Machine-learning estimates, not calculations

When cubic CaF2(110) with an orthorhombic Ag3Sn(100) overlayer is calculated with estimated r2SCAN+rVV10 (remark: this method failed a lab check: work of separation), the work of separation is 0.5 J/m².
We ran estimated r2SCAN+rVV10 on cubic HfRu(110) with a tetragonal Nb3B2(100) overlayer and found that its work of separation is 4.5 J/m².